- SiVO(AsO4) (P21/m, no. 11), Vac_O× defect, oxygen-rich environment: ML-r²SCAN+U formation energy 3.88 eV
- Au3InGe (P21/m, no. 11): ML-r²SCAN B0 86 GPa
- Na3Ca2AuO6 (C2/m, no. 12): ML-HSE06 predicted band gap 3.37 eV
- amorphous Si82Ti18 oxynitride with 37% N: ML-r²SCAN+rVV10 (remark: a learned potential made the glass) mass density ρm 2.83 g/cc
- amorphous 57.1GeO2·25In2O3·17.9Ga2O3: ML-r²SCAN+rVV10 (remark: a learned potential made the glass) Young's modulus (Y) 93 GPa
- Ga8SbP7 (F-43m, no. 216), Sb_P defect, at the defect's most favorable μ limit: ML-r²SCAN with HSE06 band edges (remark: further charges may be stable) E_form (EF at midgap) 0.19 eV
- Zn3Al2Sn3As8 (I-43m, no. 217): ML-r²SCAN+rVV10 effective mass of electrons 0.076 m_0
- ZrS(001) deposited on WO3(001): ML-r²SCAN+rVV10 (remark: this method failed a lab check) ideal work of separation 1.15 J m⁻²
- WIr3/Ga2AsP(110) contact: ML-r²SCAN interfacial energy per unit area (γ_int) 1.24 J m⁻²
- Mg2ZnSO2 (P63mc, no. 186): ML-HSE06 ε_inf 3.55
- C8H3BrS3 (P21/c), (201) surface: ML-r²SCAN+rVV10 surface formation energy 0.13 J m⁻²
- AlSi2C2N (Pmn21, no. 31): ML-HSE06 ε_inf 5.64